Zr6Rb2O13 [No. 12], O vacancy hopping, ion charge: 2, path: the easiest / ML-r2SCAN+U on a learned potential's paths / Em: 0.86 eV
Sc2Ca2O7 [No. 74], Ca vacancy hopping, ion charge: 2, path: the easiest / ML-HSE06 on a learned potential's paths / Em: 1.29 eV
YZn2TiHf [No. 38], Zn vacancy hopping, path: the easiest / ML-r2SCAN on a learned potential's paths / Em: 0.86 eV
Ta2C (tantalum hemicarbide) [No. 164], Ta vacancy hopping, path: the easiest / ML-r2SCAN on a learned potential's paths / Em: 3.14 eV
MoMn3N4 [No. 121], Mo diffusing interstitially, ion charge: 2, path: the easiest / ML-HSE06 on a learned potential's paths / Em: 1.21 eV
AlSb (aluminum antimonide) [No. 216], Sb diffusing interstitially, path: the easiest / ML-r2SCAN+rVV10 on a learned potential's paths / Em: 0.52 eV
Sb2Te3 [R-3m], Sb migration by the vacancy mechanism, charge: 3, path: the easiest / ML-r2SCAN+rVV10 on a learned potential's paths / Em: 1.22 eV
MnPt7Ca2P3 [No. 119], Ca diffusing interstitially, path: the easiest / ML-r2SCAN on a learned potential's paths / Em: 1.11 eV
RuSi2O6 [P21], O migration by the vacancy mechanism, path: the easiest / ML-r2SCAN on a learned potential's paths / Em: 1.38 eV
Sr2Bi2O5 [P21/c], Sr migration by the vacancy mechanism, charge: 2, path: the easiest / ML-r2SCAN on a learned potential's paths / Em: 1.19 eV
BaCeN2 [Cm], Ba migration by the vacancy mechanism, charge: 3, path: the easiest / ML-r2SCAN on a learned potential's paths / Em: 0.89 eV
TaTe2 (tantalum ditelluride) [No. 12], Te vacancy hopping, path: the easiest / ML-r2SCAN+rVV10 on a learned potential's paths / Em: 1.21 eV